These calculated values have been blurred a little, so none is exact.

Result for the Ga–Ga complex (Ga_Si–Ga_Si) in 4H-CSi (P6₃mc, hexagonal), approximate hybrid DFT (HSE06) level, E_bind (neutral pair from neutral constituents, energy released on pairing): 0.3 eV.
Note on As_Si in the film at the a-Ti₀.₅₀Si₀.₅₀/Si interface (wide sample 7, site 23, coordination: 7 Ti, 2 Si): segregation energy relative to the bulk with approximate r2SCAN (VASP, unrelaxed) is -0.12 eV.
Based on approximate r2SCAN with HSE06 band edges, the p-type Schottky barrier height for the Ti₂Cu₃/Si(100) interface (remark: this method failed its lab check) is estimated at about 0.89 eV.
The segregation energy relative to the bulk obtained with approximate r2SCAN (VASP, relaxed) for Al_Ge at the a-Ti₀.₃₃(Si,Ge)0.67/Si₀.₅Ge₀.₅ contact (plane 3, site 3, 3 Ge + 1 Si neighbours, sample 4) is about -0.66 eV.
Our approximate hybrid DFT (HSE06) estimate of the migration barrier for 3D percolation for Sb hopping between interstitial positions in TeZn (singly negative) (remark: The final single points moved r2SCAN's barrier by +0.14 eV, so it depends on the k-points, or on which electronic state a run finds) is about 1.32 eV.
In the case of Be hopping between interstitial positions in InP (doubly positive), the migration barrier for 3D percolation from approximate hybrid DFT (HSE06) is about 0.84 eV.
Based on approximate HSE06 + spin-orbit coupling, the barrier height for electrons going from the first layer to the second layer for CdSe0.375Te0.625/Zn0.0625Mg0.9375Se0.25Te0.75 on CdSe0.8125Te0.1875(001) is estimated at 1.25 eV.
Applied to the NdZn(111)/Ca₂Pt₃O₈(0001) interface (remark: this method failed a lab check: work of separation), approximate r2SCAN+rVV10 gives the interface separation energy as 3.1 J m-2.
With approximate r2SCAN+rVV10 with HSE06 band edges, the barrier height for holes going from the bottom layer to the top layer for YOBr on GaTe (remark: this method failed a lab check: barrier for holes) is about 2.25 eV.
Result for P63/mcm Y5Ge3(0001) on I4/mmm Pa(110), approximate r2SCAN+rVV10 level, interface separation energy: 2.37 J m-2.
Q: What is the approximate DFT (r2SCAN) E_rel (lowest found at r = 4.19 Å, q = -3, zero at the nearest pair) for the Sr–N complex (Sr_Hf–N_O) in monoclinic ordered Hf₀.₅Zr₀.₅O₂ (Pc, monoclinic, ordered alloy structure)? A: -0.22 eV.
If you need the charge-state transition level (2+/3+) under the CBM for the Cu–La complex (Cuᵢ–La_Al) in α-Al₂O₃ (remark: La_Al–Cu_i(+2) is lower with its parts further apart), approximate hybrid DFT (HSE06) gives about 7.41 eV.
For Hg0.5Zn0.5S0.25Se0.75/Hg0.625Mg0.375S on InP(001), the approximate HSE06 + spin-orbit coupling barrier height for holes going from the first layer to the second layer is about 0.50 eV.
